Surrogate-model predictions

## Ge, interstitial Mn atom, q = +3, diamond-cubic
surrogate r2SCAN results
energy barrier for diffusion (excluding formation): 0.67 eV

## diamond, O on interstitial sites in charge state +2
ML-estimated HSE06 results
kinetic barrier to long-range diffusion: 3.27 eV

## TiO2, +2 state of O-site Se with an adjacent O vacancy, anatase
surrogate HSE06 results
long-range migration barrier: 2.18 eV

## GeO2, 0 state of interstitially diffusing B, α-quartz
ML-predicted r2SCAN results
migration barrier: 1.99 eV

## bixbyite In2O3, diffusing B interstitials with charge +1
estimated r2SCAN results
energy barrier for diffusion (excluding formation): 1.76 eV

## Al2O3, Co interstitial carrying total charge +3, θ-phase
surrogate HSE06 results
migration energy: 1.44 eV

## ZnS (F-43m), W_i, q = 0, zinc-blende
ML-predicted r2SCAN results
kinetic barrier to long-range diffusion: 1.14 eV

## Y2O3, N_int carrying total charge +1, bixbyite
surrogate r2SCAN results
kinetic barrier to long-range diffusion: 1.82 eV

## WC-type TaN, H substituting Ta and migrating via a Ta vacancy
ML-estimated r2SCAN results
diffusion barrier: 2.89 eV

## zinc-blende ZnSe, interstitial Hf atom carrying total charge +4
ML-predicted r2SCAN results
diffusion barrier: 1.76 eV

## La2O3 (P-3m1), P_O–V_O pair, q = -1, hexagonal
ML-estimated HSE06 results
kinetic barrier to long-range diffusion: 2.94 eV

## ZrO2 (P21/c), interstitial Co diffusion, monoclinic, charge +1
surrogate r2SCAN results
migration barrier: 2.85 eV

## BN, Be_B + V_B complex carrying total charge -4, zinc-blende
estimated HSE06 results
diffusion barrier: 2.99 eV

## zinc-blende CdTe, N_Te + V_Te complex in the +1 charge state
ML-predicted HSE06 results
migration barrier: 1.54 eV

## InP, 0 state of the C_P-V_P pair, zinc-blende
estimated r2SCAN results
migration barrier: 2.12 eV

## YOF (R-3m), Cr atom at an interstitial site, q = +1, rhombohedral
ML-r2SCAN results
diffusion barrier: 2.09 eV